crystal  symmetry  system  theory  remark  result
amorphous Bi46Ta45Hf9 oxide  -  -  ML-r²SCAN+rVV10  a learned potential made the glass  density 8.43 g cm⁻³
1L-WSi$_{2}$N$_{4}$/TaN(100) interface  -  -  ML-r²SCAN+rVV10  -  work of separation without relaxation 0.76 J/m²
RbFe(SnO$_{3}$)$_{2}$  R$\bar{3}$, #148  -  ML-r²SCAN+U  -  electron effective mass 2.8 m_0
VBiO$_{4}$  Cmcm, #63  -  ML-HSE06, on the structure from r²SCAN  -  HSE06 electronic dielectric constant 4.53
SrCu3As2  P-3m1  (0001) surface  ML-r²SCAN+rVV10  -  surface formation energy 1.03 J/m²
In$_{2}$Al$_{3}$N$_{5}$  P6$_{3}$/mmc, #194  Al–In exchange defect, charge: 0  ML-r²SCAN  -  antisite pair formation energy (nearby sites) -0.34 eV
Si$_{0.89}$Al$_{0.06}$Mg$_{0.05}$O$_{1.92}$ glass  -  -  ML-r²SCAN+rVV10  a learned potential made the glass  formation energy per atom (E$_{form}$) -2.97 eV atom⁻¹
bilayer Zn3In2S6  -  -  ML-r²SCAN+rVV10  this method failed a lab check  work of separation 0.501 J/m²
HfPt$_{3}$ contact on BP(001)  -  -  ML-r²SCAN  -  interface energy E$_{int}$ 1.50 J/m²
OsTi (110)  Pm$\bar{3}$m, #221  -  ML-r²SCAN  -  surface formation energy 3.14 J/m²
LaSc$_{x}$In$_{1-x}$O$_{3}$ (x = 0.75)/BaSn$_{x}$Ti$_{1-x}$O$_{3}$ (x = 0.25) interface on GdScO$_{3}$(001)  -  -  an ML model of a dielectric-dependent hybrid+SOC  this method failed a lab check  conduction band step from the first layer to the second layer -3.05 eV
Ti3Sb on Si(110)  -  -  ML-r²SCAN with HSE06 band edges  this method failed a lab check  n-type SBH 0.30 eV
La$_{2}$Ag$_{2}$O$_{2}$TeSe  P4mm, #99  N substituting for Te, in the growth limit that most favours this defect  ML-r²SCAN with HSE06 band edges  further charges may be stable  energy of defect formation with the Fermi level at the gap centre 3.95 eV
Na3Mg2US6  C2/m  Mn on U's site  ML-HSE  further charges may be stable  (+1/0) charge transition level above the VBM 0.29 eV
SrLaSbSe$_{4}$  R$\bar{3}$m, #166  -  ML-DD-r²SCANH with spin-orbit coupling  -  predicted E$_{g}$ 1.46 eV
LaAl$_{3}$P$_{4}$  P$\bar{4}$3m, #215  Hf substituting for La  an ML model of the study of a defect (r²SCAN, against HSE06's band edges, with one trapped carrier's self-interaction removed)  further charges may be stable  defect formation energy E$_{f}$ (E$_{F}$ at midgap, most favorable chemical potentials) 0.54 eV
AlAs$_{1-x}$P$_{x}$ (x = 0.375)/Si interface on GaAs(110)  -  -  ML-HSE06+SOC  this method failed a lab check  conduction band step from the first layer to the second layer -0.32 eV
ScIn  Fm$\bar{3}$m, #225  neutral vacant In site, In-rich chemical potentials  ML-r²SCAN+rVV10  -  defect formation energy 1.61 eV
a-Si$_{0.6}$Be$_{0.4}$O$_{1.6}$/GaN gate stack  -  -  ML-r²SCAN with hybrid band edges  a learned potential made the glass; this method failed a lab check  conduction-edge offset (insulator relative to the semiconductor) 4.06 eV
RuGe$_{3}$ (100)  Cmce, #64  -  ML-r²SCAN  -  vacuum work function 4.63 eV
Sc$_{8}$Zn$_{9}$In$_{12}$Ir$_{3}$ (101)  Pm, #6  -  ML-r²SCAN  -  vacuum work function 4.06 eV
Fe$_{4}$NiIr$_{2}$Ag  R$\bar{3}$m, #166  -  ML-r²SCAN  -  heat of formation -0.02 eV atom⁻¹
Ag$_{5}$Ge$_{13}$Sb$_{13}$Se$_{69}$ glass  -  -  ML-r²SCAN with HSE06's shift  a learned potential made the glass; this method failed a lab check  predicted Tauc-plot optical bandgap 1.37 eV
PbTe$_{2}$O$_{6}$  Cmcm, #63  -  ML-r²SCAN  -  r2SCAN-calculated ε$_{inf}$ 4.81